Formula  Space group  Theory  Bulk over shear modulus
ordered BaGe$_{0.75}$Si$_{0.25}$  Pmm2  ML-r2SCAN meta-GGA  1.64
BaSm8Zn4Cd6Pd2  R3  ML-r2SCAN meta-GGA  2.64
SrMgSi2O6  C2/c  ML-r2SCAN meta-GGA  1.67
ErRuZr  Pnma  ML-r2SCAN meta-GGA  3.61
Ag$_{6}$CCaSn$_{3}$Sr$_{6}$  I4/mmm  ML-r2SCAN meta-GGA  1.89
Sc3MoB7  Cmcm  ML-r2SCAN meta-GGA  1.077
Au$_{6}$InMg  Amm2  ML-r2SCAN meta-GGA  6.15
Al$_{8}$BaY$_{3}$  R3m  ML-r2SCAN meta-GGA  1.36